Machine-learning estimates, not calculations

When the La interstitial carrying total charge +3 in ZrSiO4 (zircon-type) is calculated with ML-HSE06, the activation energy for migration is 1.34 eV.
When one Li atom in place of a host Hf atom directly beside the C-on-Hf substitution in HfZrO4 [Pc] (an ordered alloy) is calculated with estimated HSE06, the binding energy of the pair in charge state 0 is 1.48 eV.
When Fe in place of one Ga atom paired with Re in place of one Ga atom in wurtzite GaN is calculated with surrogate HSE06, the binding energy (positive if they attract) (Fermi level at mid-gap) is 0.34 eV.
When the Ba_Al-Be_i complex in α-Al2O3 is calculated with estimated HSE06, the binding energy (positive if they attract) (between neutral defects) is 4.6 eV.
When a complex of substitutional gallium on the zinc sublattice and an extra, interstitial lithium atom in zinc-blende ZnS is calculated with ML-predicted HSE06, the complex binding energy with E_F at the valence band's top is -0.38 eV.
We ran ML-estimated HSE06 on the nearest-neighbour configuration of the Si vacancy and the Li interstitial in beta-Si3N4 (remark: shallow levels aren't counted) and found that its transition level above valence band (-2/-3) is 2.39 eV.
We ran ML-HSE06 on a nearest-neighbor pair of fluorine replacing an oxygen atom and a barium atom occupying a zirconium site in monoclinic ZrO2 and found that its fixed-charge binding energy (q = +2) is 0.42 eV.
We ran ML-estimated r2SCAN on interstitially diffusing Br carrying total charge +3 in LiTaO3 (rhombohedral) and found that its activation energy for migration is 1.82 eV.